A fitted model's guesses for known or invented materials (not calculations):

Q: What does ML-DFT-r2SCAN give for the Ga_Ni + Ni_Ga antisite pair in Ga$_2$Ni$_2$Ca$_3$N$_3$ [No. 139] (charge: 0)?
A: The energy required to interchange two atoms on nearby lattice sites is 1.66 eV.

Task: estimate the ML-r²SCAN+U result for Mo$_3$RbCs$_2$F$_{12}$ [No. 166].
Answer: m$_e$* 1.27 m_e

Q: What does ML-r²SCAN+rVV10 give for SnAuS$_2$ [No. 166]?
A: The compression modulus is 67 GPa.

Q: What does ML-r²SCAN+rVV10 with HSE06 band edges give for a P6$_3$/m Nb$_3$Se$_4$(10-10)/P4$_2$/nmc ZrO$_2$(100) Schottky contact, coincidence cell 3 (remark: this method failed a lab check)?
A: The electron barrier height is 1.35 eV.

Q: What does ML-DFT-r2SCAN give for amorphous yttrium lanthanum zirconium oxynitride (La/(Y+La+Zr) = 0.41, Zr/(Y+La+Zr) = 0.05, N/(N+O) = 0.36) (remark: a learned potential made the glass)?
A: The static relative permittivity is 24.2.

Q: What does ML-DFT-r2SCAN give for Si$_{31.2}$Li$_{4.3}$O$_{64.5}$ glass (remark: a learned potential made the glass)?
A: The static relative permittivity is 4.36.

Task: estimate the ML model of the study of a defect (r²SCAN, against HSE06's band edges) result for V on Zn's site in Zn2TeSe [I-42d] (remark: further charges may be stable).
Answer: defect formation energy at mid-gap under the most favorable growth conditions 1.21 eV

Task: estimate the ML model of a learned potential result for Si$_{21.6}$Al$_{15}$O$_{59}$N$_{4.4}$ glass.
Answer: density ρ 2.49 g/cm3